Surrogate-model predictions

With ML-estimated HSE, we obtain for Co in an interstitial position adjacent to Ag at the Zn position (Coᵢ–Ag_Zn) in ZnO a binding energy (positive if they attract) (Ag_Zn(0) + Co_i(+2) → Ag_Zn–Co_i(+2)) of 1.2 eV. Calculations on Be in an interstitial position adjacent to substitutional F (Beᵢ–F_C) in cubic C in Fd-3m with estimated HSE yield a binding energy (positive if they attract) (F_C(+1) + Be_i(+1) → F_C–Be_i(+2)) of 1.31 eV. Calculations on a vacancy of Si next to interstitial N in α-quartz SiO2 in P3221 with ML-HSE yield a binding energy (positive if they attract) (v_Si(-4) + N_i(-1) → v_Si–N_i(-5)) of -1.51 eV. Calculations on a lattice vacancy adjacent to substitutional Te (V_Ge–Te_Ge) in Ge with ML-HSE yield a binding energy (positive if they attract) (Te_Ge(+2) + v_Ge(-1) → Te_Ge–v_Ge(+1)) of 1.75 eV. Calculations on In at the Al position adjacent to C at the O position (In_Al–C_O) in α-Al₂O₃ in R-3c with ML-HSE yield a binding energy (positive if they attract) (Fermi level at the valence band's top) of -0.1 eV. With estimated HSE, we obtain for Cl in an interstitial position adjacent to Sr at the B position (Clᵢ–Sr_B) in c-BN a binding energy (positive if they attract) (Sr_B(+1) + Cl_i(+1) → Sr_B–Cl_i(+2)) of 0.72 eV. With estimated HSE, we obtain for Ni in an interstitial position adjacent to Be at the Si position (Niᵢ–Be_Si) in 4H-SiC a binding energy (positive if they attract) (Be_Si(-1) + Ni_i(0) → Be_Si–Ni_i(-1)) of 2.06 eV. Calculations on a native O interstitial adjacent to S at the O position (Oᵢ–S_O) in beta-Ga₂O₃ with ML-predicted HSE yield a binding energy (positive if they attract) (S_O(0) + O_i(0) → S_O–O_i(0)) of 0.58 eV. With surrogate HSE, we obtain for Au on Si's site next to Pt on Si's site in diamond cubic Si in Fd-3m a binding energy (positive if they attract) (Au_Si(0) + Pt_Si(+1) → Au_Si–Pt_Si(+1)) of 1.4 eV. With ML-predicted HSE, we obtain for Na in an interstitial position adjacent to As at the O position (Naᵢ–As_O) in rutile SnO₂ a binding energy (positive if they attract) (between neutral defects) of 1.29 eV. With ML-HSE, we obtain for Cu in an interstitial position adjacent to Be in an interstitial position (Cuᵢ–Beᵢ) in rutile GeO₂ a binding energy (positive if they attract) (between neutral defects) of 1.09 eV. Calculations on As on N's site next to Ga on Si's site in Si2N2O in Cmc21 with estimated HSE yield a binding energy (positive if they attract) (As_N(+1) + Ga_Si(-1) → As_N–Ga_Si(0)) of 1.3 eV. With ML-HSE, we obtain for Ti on Hf's site next to interstitial Cu in monoclinic HfO2 in P21/c a binding energy (positive if they attract) (Fermi level at the host's own trapped hole's level) of 0.32 eV. With estimated HSE, we obtain for Sr on Sc's site next to interstitial F in cubic Sc2O3 in Ia-3 a binding energy (positive if they attract) (Fermi level at mid-gap) of 0.28 eV. With ML-predicted HSE, we obtain for Be at the Zr position adjacent to As at the O position (Be_Zr–As_O) in monoclinic ZrO₂ a binding energy (positive if they attract) (As_O(+3) + Be_Zr(-2) → As_O–Be_Zr(+1)) of 3.96 eV. Calculations on Be in an interstitial position adjacent to Be at the In position (Beᵢ–Be_In) in bixbyite In₂O₃ with ML-predicted HSE yield a binding energy (positive if they attract) (between neutral defects) of 3.25 eV. With estimated HSE, we obtain for interstitial C next to interstitial Li in zinc-blende InP in F-43m a binding energy (positive if they attract) (C_i(+1) + Li_i(+1) → C_i–Li_i(+2)) of 0.05 eV. Calculations on C in an interstitial position adjacent to Mg at the Si position (Cᵢ–Mg_Si) in zircon-type ZrSiO₄ with ML-estimated HSE yield a binding energy (positive if they attract) (Mg_Si(-2) + C_i(+4) → Mg_Si–C_i(+2)) of 3.98 eV. With surrogate HSE, we obtain for Hf at the Ga position adjacent to C at the Ga position (Hf_Ga–C_Ga) in GaAs a binding energy (positive if they attract) (Fermi level at the valence band's top) of -0.1 eV. With ML-predicted HSE, we obtain for Si at the O position adjacent to Sc at the Hf position (Si_O–Sc_Hf) in monoclinic HfZrO₄ in Pc (ordered alloy structure) a binding energy (positive if they attract) (Sc_Hf(-1) + Si_O(+6) → Sc_Hf–Si_O(+5)) of 1.85 eV. With estimated HSE, we obtain for H in an interstitial position adjacent to In at the Si position (Hᵢ–In_Si) in beta-Si₃N₄ a binding energy (positive if they attract) (between neutral defects) of 4.52 eV. With ML-HSE, we obtain for Al at the Si position adjacent to Al at the Si position (Al_Si–Al_Si) in zincblende SiGe in F-43m (ordered alloy structure) a binding energy (positive if they attract) (Fermi level at the valence band's top) of -0.33 eV. Calculations on Be in an interstitial position adjacent to S at the O position (Beᵢ–S_O) in C-type Y₂O₃ with ML-predicted HSE yield a binding energy (positive if they attract) (between neutral defects) of 0.37 eV. Calculations on Re on Ga's site next to a vacancy of P in zinc-blende GaP in F-43m with ML-predicted HSE yield a binding energy (positive if they attract) (Fermi level at the conduction band's bottom) of 1.3 eV.